compound, functional, interface energy E_int [J/m^2]
Fe₂B/SiGe(001), ML-r2SCAN, 2.42
ZrSi/AlGaN₂(0001̄), ML-r2SCAN, 0.64
"V2C on Si(110), with segregated Ga", ML-r2SCAN, 1.19
TiAl₂/ZnTe(001), ML-r2SCAN, 1.02
ZrPt₃/InGaAs₂(110), ML-r2SCAN, 0.89
ScRh₃/InGaP₂(001), ML-r2SCAN, -0.69
YGe on In2AsP(001), ML-r2SCAN, -0.52
"Au₂Ga/Si(110), with Ga segregated at the interface", ML-r2SCAN, 0.44
RhO2 on BAs(001), ML-r2SCAN, -3.44
MgB₂/GaSb(110), ML-r2SCAN, 0.86
ZrN on Ge(111), ML-r2SCAN, 1.51
Pt₂Sn₃/4H-SiC(0001̄), ML-r2SCAN, 1.31
Y2C on 6H-SiC(0001), ML-r2SCAN, 0.99
V₃Si/β-Ga₂O₃(001), ML-r2SCAN, 0.16
BaGe₆/ZnO(101̄0), ML-r2SCAN, -0.63
Nb₂AlC/β-Ga₂O₃(001), ML-r2SCAN, -1.04
WIr₃/ZnO(101̄0), ML-r2SCAN, 2.47
Ag₃Sb/AlGaSb₂(001), ML-r2SCAN, 0.50
Pd₅In₃/BeTe(001), ML-r2SCAN, 0.82
TiPt3 on diamond(001), ML-r2SCAN, 4.27
YPt3 on CdTe(001), ML-r2SCAN, 0.40
ZrC on c-BN(110), ML-r2SCAN, 3.50
YC2 on In2AsP(001), ML-r2SCAN, -0.40
Hf5Si3 on AlSb(110), ML-r2SCAN, 1.03
ScAs/F-terminated diamond(111), ML-r2SCAN, -4.83
ReSi on InGaP2(001), ML-r2SCAN, 1.37
LaSe on Ge(110), ML-r2SCAN, 0.64
HfGa₃/Ge(110), ML-r2SCAN, 0.96
Pd₃P/N-terminated diamond(001), ML-r2SCAN, 3.94
RhO₂/3C-SiC(110), ML-r2SCAN, -4.70
Mo₃Os/6H-SiC(0001̄), ML-r2SCAN, 1.82
Nb₃Rh/GaN(101̄0), ML-r2SCAN, 1.24